Estimated by a model fitted to DFT

Q: What does surrogate r2SCAN meta-GGA give for migration of the vanadium interstitial in cuprite cuprous oxide (q=+2)?
A: The migration barrier is 0.75 eV.

Q: What does ML-predicted HSE06 give for antimony migration by the interstitial mechanism in WSe2 (P63/mmc) (bulk 2H, charge 0)?
A: The migration barrier is 1.07 eV.

Task: estimate the estimated r2SCAN result for As on interstitial sites with charge -1 in SiC (3C).
Answer: migration barrier 1.74 eV

Q: What does surrogate r2SCAN give for Cu(i), q = 0 in SiO2 (α-quartz)?
A: The hopping barrier for long-range diffusion is 0.13 eV.

Q: What does estimated r2SCAN give for substitutional I on the O sublattice diffusing with a O vacancy [+3] in Y3Al5O12 (Ia-3d) (garnet)?
A: The diffusion barrier is 2.6 eV.

Q: What does ML-estimated r2SCAN give for As(i)(+1) in Al2O3 (θ-phase)?
A: The migration enthalpy is 0.45 eV.

Q: What does ML-predicted HSE06 give for migration of the vanadium interstitial in rhombohedral LaAlO₃ (#167) (q=+2)?
A: The migration barrier is 2.1 eV.

Task: estimate the ML-HSE06 result for the H interstitial in the +1 charge state in zinc-blende BAs.
Answer: long-range migration barrier 0.64 eV

Task: estimate the surrogate r2SCAN result for B_i [+3] in C (diamond-cubic).
Answer: migration barrier 1.26 eV